β-Al0.5In0.5GaO3/β-Al0.5In0.25Ga1.25O3 on β-Al0.25Ga1.75O3(001)
functional: an ML model of a dielectric-dependent hybrid+SOC
remark: this method failed a lab check
valence band offset ΔEv (positive if lower in β-Al0.5In0.25Ga1.25O3): 0.2 eV

NaSbO3/K0.5Na0.5Ta0.25Nb0.75O3 on SrTiO3(001)
functional: an ML model of a dielectric-dependent hybrid+SOC
remark: this method failed a lab check
valence band offset ΔEv (positive if lower in K0.5Na0.5Ta0.25Nb0.75O3): -0.7 eV